crystal & symmetry & case & functional & remark & result \\
\hline
Ba2Pb5S2 & #129 & - & ML-r²SCAN+rVV10 & - & ΔE_f -0.96 eV/atom \\
LaPt2Mg4 & #136 & - & ML-r²SCAN & - & estimated energy band gap 0.00 eV \\
Y5Pd2Zn & #140 & - & ML-r²SCAN & - & estimated energy band gap 0.00 eV \\
Ba5Ga8Pb5Se20 & #42 & - & ML-r²SCAN+rVV10 & - & m_e* 0.60 m_0 \\
MgSn2O5 & C2/c & - & ML-HSE & - & estimated energy band gap 3.57 eV \\
CaHf2P3 & #164 & - & ML-r²SCAN & - & modulus of elasticity in shear 73 GPa \\
amorphous Fe46Co20Zr34 & - & - & ML-r²SCAN & a learned potential made the glass & formation energy relative to the pure elements -0.01 eV/atom \\
melt-quenched amorphous HfO2-Al2O3-ZrO2-PbO (23.5 mol% Al2O3, 12.3 mol% ZrO2 and 4.9 mol% PbO, balance HfO2) & - & - & ML-r²SCAN+rVV10 & a learned potential made the glass & dens. 7.10 g/cc \\
TiAu2SnSeS3 & #1 & - & ML-r²SCAN+rVV10 & - & effective mass of a hole (m*_h) 0.60 m_0 \\
Cs2NaYF6 & #225 & - & ML-HSE & - & clamped-ion dielectric permittivity ε(∞) 2.16 \\
In0.1875Al0.125Ga0.6875As/GaP1−xSbx (x = 0.5) heterojunction, (001) orientation, at the in-plane lattice constant of In0.25Ga0.75As & - & - & ML-HSE06 with spin–orbit coupling & this method failed a lab check & E_c(GaP0.5Sb0.5) - E_c(In0.1875Al0.125Ga0.6875As) 0.53 eV \\
LuSi–GaAs(001) interface & - & - & ML-r²SCAN with HSE06 band edges & this method failed a lab check & Schottky barrier Φ_n 0.36 eV \\
Na2Ni(C3H2O3Cl3)4·6H2O & P-1 & - & ML-r²SCAN+rVV10 & - & compression modulus 18.4 GPa \\
Pr4Hg7Ge7AsSe10 & #82 & - & ML-r²SCAN+rVV10 & - & intraband plasma frequency 1.78 eV \\
amorphous Mo64Al20Ti16 oxide & - & - & ML-r²SCAN with HSE06's shift & a learned potential made the glass; this method failed a lab check & estimated Tauc bandgap E_g 4.04 eV \\
In2Al3O6N & P-31m & - & ML-r²SCAN & - & Tr(κ_L)/3 of the isotopically pure material at 300 K (BTE, r2SCAN functional) 24.0 W m-1 K-1 \\
Cd3H2F4 & #15 & - & ML-HSE & - & estimated energy band gap 3.30 eV \\
BiVO4(0 0 1) slab & #14 & from the bulk band edges & ML-r²SCAN & - & E_vac − E_VBM 7.81 eV \\
CaAlNbO5 & #15 & - & ML-r²SCAN & without LO-TO splitting & highest Γ-point phonon frequency 919 cm-1 \\
In3O3(PO4) & R3m & O vacancy, in the growth that favours it most & ML-r²SCAN with HSE06 band edges & further charges may be stable & midgap formation energy -0.72 eV \\
TiCr2S4O4 & #8 & - & ML-r²SCAN+rVV10 & - & modulus of elasticity in shear 34.6 GPa \\
amorphous Zn62As25Ge13 oxide & - & - & ML-r²SCAN+rVV10 & a learned potential made the glass & E-modulus 78 GPa \\
Ti2RhIrAs2 & #6 & iridium vacancy (V_Ir) & ML-HSE & further charges may be stable & (+/0) donor level above the valence band 1.00 eV \\
amorphous Hf52Si32Ta16 oxide & - & - & ML-r²SCAN+rVV10 & a learned potential made the glass & dens. 6.69 g/cc \\
TiN(001) bonded to PbWO4(101) (scheelite structure) & - & - & ML-r²SCAN+rVV10 & this method failed a lab check & interfacial cleavage energy 0.71 J/m2 \\
VAu2 & #227 & - & ML-r²SCAN & - & estimated energy band gap 0.00 eV \\
Pr2SnS5 & #55 & - & ML-r²SCAN & without LO-TO splitting & highest Γ-point phonon frequency 327 cm-1 \\
Fe3Si–Si(001) interface, with segregated Hf & - & - & ML-r²SCAN with HSE06 band edges & this method failed a lab check & Schottky barrier Φ_n 0.40 eV \\
Pa2Se5 & #15 & - & ML-HSE & - & low-frequency dielectric constant 38.5 \\
CdNiSn & #216 & - & ML-HSE & - & estimated energy band gap 0.00 eV \\
MgMn3FeCo8Si3 & R-3m & - & ML-r²SCAN, quasi-harmonic to first order & - & r²SCAN orientation-averaged coefficient of linear thermal expansion at 300 K 9.2 ppm/K \\
CaNi3Zn6 & Cm & - & ML-r²SCAN & - & estimated energy band gap 0.00 eV \\